Estimated by a model fitted to DFT

| formula | method | remark | W$_{sep}$ [J m⁻²] |
|---|---|---|---|
| orthorhombic GeS(100)/cubic ZnTe(100) stack | ML-estimated r2SCAN+rVV10 | - | 0.4 |
| hexagonal BeO(0001)A/high-temperature hexagonal BaAl$_{2}$O$_{4}$(0001) stack | ML-estimated r2SCAN+rVV10 | - | 3.3 |
| Pm-3m SrTl(100) on Fm-3m SrF2(110) | ML-estimated r2SCAN+rVV10 | this method failed a lab check: work of separation | 0.8 |
| CuAu-type NbIr(101)/4H SiC(11$\bar{2}$0) stack | ML-estimated r2SCAN+rVV10 | this method failed a lab check: work of separation | 4 |
| Fm-3m Au(111) on Pnma PtSi(100) | ML-estimated r2SCAN+rVV10 | - | 2.3 |
| tetragonal Cu$_{2}$ZnSnSe$_{4}$(001)/cubic PbTiO$_{3}$(100) stack | ML-estimated r2SCAN+rVV10 | - | 1.2 |
| marcasite-type NiSb$_{2}$(010)/cubic ZrB$_{12}$(100) stack | ML-estimated r2SCAN+rVV10 | - | 1.5 |
| cubic BaF$_{2}$(110)/rhombohedral B$_{6}$P(10$\bar{1}$1) stack | ML-estimated r2SCAN+rVV10 | - | 1.6 |
| Pm-3m LaAlO3(110) on Pnma LaFeO3(100) | ML-estimated r2SCAN+rVV10 | - | 3.5 |
| α-V$_{3}$S(101)/body-centered cubic Na(110) stack | ML-estimated r2SCAN+rVV10 | - | 1.1 |
| CsCl-type TiTc(110)/wolframite-type InNbO$_{4}$(110) stack | ML-estimated r2SCAN+rVV10 | this method failed a lab check: work of separation | 2.4 |
| Fddd TiSi2(001) on R-3 SbI3(0001) | ML-estimated r2SCAN+rVV10 | this method failed a lab check: work of separation | 0.7 |
| orthorhombic PtGeSe(010)/cubic SrO(100) stack | ML-estimated r2SCAN+rVV10 | - | 0.5 |
| Pnma ZrPtGe(001) on Pnnm RuSb2(101) | ML-estimated r2SCAN+rVV10 | this method failed a lab check: work of separation | 2.2 |
| Ca(111) on Ta-ended Ta2N(0001) (ε-Fe2N structure) | ML-estimated r2SCAN+rVV10 | this method has passed no lab check, and failed one on pairs that react | 2.5 |
| cubic Fe(100)/bixbyite Lu$_{2}$O$_{3}$(100) stack | ML-estimated r2SCAN+rVV10 | this method failed a lab check: work of separation | 1.1 |
| orthorhombic TiGe$_{2}$(010)/hexagonal SrAgP(0001) stack | ML-estimated r2SCAN+rVV10 | this method failed a lab check: work of separation | 1.8 |
| Fm-3m Al(100) on P6/mmm SrPd5(0001) | ML-estimated r2SCAN+rVV10 | - | 4.6 |
| cubic LaMg(110)/hexagonal Pt$_{2}$Si$_{3}$(0001) stack | ML-estimated r2SCAN+rVV10 | - | 2.8 |
| cubic HfN(100)/hexagonal C(0001) stack | ML-estimated r2SCAN+rVV10 | - | 0.8 |
| hexagonal AlB$_{2}$(10$\bar{1}$2)/cubic TiC(100) stack | ML-estimated r2SCAN+rVV10 | - | 3.2 |
| tetragonal Nb$_{4}$N$_{5}$(100)/hexagonal Mo$_{2}$GaC(0001) stack | ML-estimated r2SCAN+rVV10 | - | 3.6 |
| Fdd2 Y3Ge5(001) on F-43m NiMnSb(100) | ML-estimated r2SCAN+rVV10 | - | 3 |
| orthorhombic Pd$_{2}$B(101)/B2 YbIn(110) stack | ML-estimated r2SCAN+rVV10 | - | 3.1 |